Estimates, from a fitted model

# ML-estimated formation enthalpy [eV/atom]; ML-estimated Debye temperature [K]; ML-estimated linear expansion coefficient [10⁻⁶/K]
KY2Co2ClO10, -2.12 383 14.0
Ag3P, 0.03 203 20.0
Al4Y (Imma), -0.37 417 15.8
BaCdSbCl, -1.39 190 20.5
YS2, -2.00 349 13.0
Fe(IO3)2, -0.69 261 17.0
KAu4 (I4/mmm), -0.18 166 19.4
Co4P2O9, -1.95 471 9.6
AsF3, -2.19 186 36.2
Cs2KDyF6, -3.58 227 27.9
CsCo2Br4Cl, -1.14 131 27.3
LuO3Ir, -2.31 344 7.1
OCSN, 0.08 208 28.7
LiYSe2, -1.93 268 17.8
GaO3Co, -1.77 573 8.4
YbB, -0.47 278 12.2
Ca3Na8O23P4Sn3, -2.56 462 12.4
Ta2V3Ru, -0.23 343 7.5
Nd2B5F21, -3.49 317 15.8
BiY6S4, -1.87 285 12.3
Fe3N0.95Se0.15, -0.10 395 12.1
ZnRh5, -0.11 442 9.3
YbZnSIO5, -2.14 277 11.5
NdW2Cl15, -1.27 154 27.1
Gd2OCl4 (C2/c), -2.96 238 18.8
SbF5, -2.26 234 26.0
Sr5Hf3F22, -4.17 320 16.1
HfTeH9C3OF5, -1.21 209 25.4
Rh2WO6, -1.49 451 6.0
Bi3Te5, -0.16 162 14.4
Li2O5, -0.80 467 32.8
Cs2KEuBr6, -2.08 120 28.9